ScSiTe2N [Pna21], (110) surface; ML-DFT (r2SCAN); E_surf 0.30 J/m²
Na2GaAlS4 [I-42m], (100)-oriented surface; ML-r2SCAN+rVV10; E_surf 0.45 J/m²
Tm3Ag3Sb4 [P1], (111)-oriented surface; ML-DFT (r2SCAN); E_surf 0.81 J/m²
CrSi2 [Cmcm], (130)-oriented surface; ML-r2SCAN+rVV10; E_surf 2.42 J/m²